ML-r²SCAN gives amorphous W0.4Ni0.16B0.44 (remark: a learned potential made the glass) an average atomic coordination of 11.0.